ML estimates for real and hypothetical materials (not simulated directly).

hexagonal CsF2I (P6_3/mmc)
functional: ML-HSE06+D3
predicted band gap: 4.00 eV

TbLuO3 (Pnma)
functional: ML-HSE06
remark: 4f levels left out
predicted band gap: 6.20 eV